At the ML model of the study of adsorption in HSE06 (starting from r2SCAN's structures) level, Al3Hf2Zr2(0001) (P6/mmm, #191) shows an E_ad of H using HSE06 of -1.20 eV.